Estimates, from a fitted model

For each compound: ML-estimated lattice constant a [Å]; ML-estimated highest zone-centre phonon frequency [cm⁻¹]; ML-estimated thermal conductivity [W/(m K)]; ML-estimated hardness [gigapascals]
Dy(PtGe)$_{6}$ (P6/mmm, hexagonal): 6.65 269 9 6.1
AlNi$_{2}$ (I4/mcm, tetragonal): 4.780 365 36 6.1
Sc$_{2}$GaGe$_{2}$Pd$_{5}$ (P4/mbm, tetragonal): 7.93 263 11 4.74
HoCoBi (F-43m, cubic): 6.98 201 2.1 3.69
LaZn$_{2}$As$_{2}$ (P-3m1, trigonal): 4.217 220 2.8 3.47
TiAsPdO (P4/nmm, tetragonal): 4.097 517 3.6 5.1
R-3 CaTi2ZnO6: 5.334 750 2.8 7.9
P4/mmm RbCd4P3: 4.325 267 1.7 2.18
Ga$_{2}$Fe$_{3}$Ge$_{3}$O$_{12}$ (Ia-3d, cubic): 11.36 842 4.0 11.2
Fd-3m Zr4Zn2Sb: 10.22 288 6.7 6.8
P4/mbm Tl9Ho26Ag8: 9.90 161 6.7 2.34
KCa$_{2}$Ta$_{3}$O$_{10}$ (P4/mmm, tetragonal): 4.012 912 2.3 7.9
F-43m Mn0.986S0.0226Te0.7324Sb0.259: 6.35 217 1.6 1.62
KC$_{4}$IN$_{4}$ (I4$_{1}$/a, tetragonal): 9.38 2313 2.1 1.27
P63/m B3Pt7Sn4: 5.808 565 21 5.4
CeAgP$_{2}$ (P4/nmm, tetragonal): 4.077 305 4.0 3.99
La$_{6}$FeSn$_{2}$S$_{14}$ (P3, trigonal): 10.67 372 1.1 3.18
SrPPt$_{2.34}$Pd$_{0.66}$ (P4/nmm, tetragonal): 5.513 359 14 4.86
CsEu(FeP)$_{4}$ (P4/mmm, tetragonal): 3.928 433 3.5 6.2
Cs$_{0.87}$Li$_{0.13}$Ru$_{4}$O$_{8}$ (I4/m, tetragonal): 9.92 754 3.4 8.6
CsEu$_{6}$CCl$_{12}$ (R-3, rhombohedral): 9.90 398 0.9 1.35
Fe$_{2}$Ge$_{3}$Mn$_{3}$S$_{12}$ (Ia-3d, cubic): 10.35 415 1.7 3.21
cubic In2Te3PdI (F-43m, cubic): 8.84 213 0.8 1.51
Ti$_{3}$Si$_{0.32}$Ge$_{0.68}$C$_{2}$ (P6$_{3}$/mmc, hexagonal): 3.083 684 33 3.15
R-3 F6Na3O6Rb3W2: 6.54 933 1.2 1.77
Pr$_{2}$SeSF$_{2}$ (R-3m, rhombohedral): 4.074 354 2.8 4.06
CeSb$_{3}$Si (Pm-3m, cubic): 5.817 323 5.4 3.33
SrZn$_{2}$Ir$_{2}$ (P-3m1, trigonal): 5.049 235 29 4.70
R-3 Cr0.97Tb0.03Br3: 7.26 287 1.3 1.58
R3m Cd2Ga2S5: 3.853 430 2.1 2.30
Na$_{0.85}$K$_{0.15}$Co$_{2}$Se$_{2}$ (I4/mmm, tetragonal): 3.900 287 1.7 2.06
I4/m Cu4H4Ni: 6.35 1129 34 3.89